Machine-learning estimates (not calculations).

Calculations on amorphous N0.47Si0.29B0.24 (ρ = 3.587 g/cm³) with ML-r²SCAN+rVV10 (remark: a learned potential made the glass) yield a formation energy per atom of -0.67 eV atom⁻¹.